According to ML-DFT (r2SCAN), ordered Cd0.2Zn0.8S (Pna2_1) has a formation energy of -0.93 eV/atom.